Learned estimates of DFT results for materials that may not exist

radium gallium bromide (RaGa2Br6) [R3, rhombohedral]
functional: ML-DD-r²SCANH with spin-orbit coupling
estimated energy gap: 5.34 eV

thallium yttrium niobium oxide (TlYNbO2) [P-1, triclinic], Y/Nb site exchange, charge: 0
functional: ML-r²SCAN+U
formation energy of a pair of neighbouring anti-site defects: 2.38 eV

Te0.8Al0.11Nb0.09O1.99 glass
functional: ML-r²SCAN+rVV10
remark: a learned potential made the glass
energy of formation: -1.46 eV atom⁻¹

Tl in Ni at 700 K
functional: ML-r2SCAN
ΔG_seg at grain boundaries: -0.97 eV

platinum bismuth antimonide (Pt2Bi3Sb) [P21, monoclinic], (20-1)-oriented surface
functional: ML-RPBE
adsorption energy of COOH calculated with the RPBE functional: -0.08 eV

zinc beryllium selenide (ZnBeSe2) [Pna21, orthorhombic], (010)-oriented surface, from the bulk band edges
functional: ML-HSE06
VBM depth below vacuum: 6.35 eV

molybdenum titanium rhenium oxide (MoTiReO6) [P42nm, tetragonal], 300 K
functional: ML-r²SCAN+U
k_L (no isotope scattering): 9.7 W/mK

Hf3AlFe10B4W2 [Fmm2]
functional: ML-r2SCAN
plasma frequency ω_p: 1.80 eV

cesium neodymium beryllium selenide (CsNdBeSe3) [Cmcm, orthorhombic], (010)-oriented surface
functional: ML-r²SCAN+rVV10
remark: 4f levels left out
VBM depth below vacuum: 3.24 eV

Sr3Ca/a-SiO2 gate stack
functional: ML-r2SCAN
remark: a learned potential made the glass; this method failed a lab check
gate electrode EWF: 2.90 eV

Al0.49Hf0.34Y0.1Ti0.07O1.705 glass
functional: ML-r²SCAN with HSE06's shift
remark: a learned potential made the glass; this method failed a lab check
estimated E_Tauc: 4.43 eV

Lu-Ni-Rh-In compound Lu3NiRhIn4 [P-6, hexagonal], (0001)-oriented surface
functional: ML-RPBE
ΔE_N (RPBE): -1.09 eV